Estimates from a network trained on simulations (not simulated directly).

Task: estimate the ML-r2SCAN result for Sr3PtIn in C2/m.
Answer: intraband plasma frequency 2.45 eV

Task: estimate the ML-r²SCAN+rVV10 result for a (010)-oriented surface of orthorhombic In1 Na5 Se4 in #31.
Answer: surface energy γ 0.35 J/m²

Q: What does ML-r²SCAN+rVV10 give for amorphous Zr48Ti26Ta26 oxide (remark: a learned potential made the glass)?
A: The tensile modulus is 121 GPa.

Q: What does ML-r2SCAN give for a neutral vacant N site in monoclinic B3 In1 N8 Sc3 Tm1 in #3 (μ_N at the N-rich limit)?
A: The formation enthalpy is 2.72 eV.

Task: estimate the ML-r2SCAN result for amorphous niobium-aluminum-tungsten (69 at.% Nb, 19 at.% Al and 12 at.% W) (remark: a learned potential made the glass).
Answer: formation energy relative to the pure elements 0.06 eV/atom

Q: What does ML-r²SCAN+rVV10 with HSE06 band edges give for interstitial B in Bi2Se2S in R3m (in the growth that favours it most) (remark: further charges may be stable)?
A: The energy of defect formation with the Fermi level at the gap centre is 0.20 eV.

Task: estimate the ML-r2SCAN result for hexagonal Al1 Ba2 Cu3 in #194.
Answer: estimated band gap 0.00 eV

Q: What does ML-r2SCAN give for post-perovskite NaIrO$_3$?
A: The intraband plasma frequency is 1.86 eV.